Within an ML model of the study of adsorption in HSE06 (starting from r²SCAN+rVV10's structures), CdAl$_{6}$Mg$_{9}$Te$_{19}$ (10$\bar{1}$1) in #162 is found to have a DFT-HSE06 adsorption energy of atomic sulfur of -0.24 eV.
Ti$_{4}$ScC$_{6}$ (100) in #12 was studied in ML-BEEF-vdW, on RPBE's structures, where its BEEF-vdW-computed energy of adsorption for CO equals -1.72 eV.